formula & space group & functional & remark & result \\
\hline
strontium metaphosphate (SrP2O6) & #4 & ML-r2SCAN & - & high-frequency dielectric constant 2.49 \\
C8H7BrO & Cc & ML-r2SCAN and r2SCAN+rVV10 & - & high-frequency dielectric constant 3.05 \\
R-3m PtCoO2(0001)/Fm-3m Ir(100) interface & - & ML-r2SCAN+rVV10 & this method failed a lab check & work of interfacial separation 6.38 J/m² \\
Cs8GeSb6O17 & #51 & ML-r2SCAN+rVV10, averaged at 300 K & - & direction-averaged hole mass 5.3 m_0 \\
Pnma Cr3C2(001)/Pnma Ca2Sn(001) & - & ML-r2SCAN+rVV10 with HSE06 band edges & this method failed a lab check & electron injection barrier 0.42 eV \\
Sc2Zn3In3 & #6 & ML-r2SCAN & - & bulk modulus B 76 GPa \\
Nb2AlC contact to H-terminated diamond(110) & - & ML-r2SCAN & - & interface energy per unit area 1.29 J/m² \\
CsRbCd2Sb2 & P-3m1 & ML-r2SCAN+rVV10 & - & hole effective mass 0.309 m_0 \\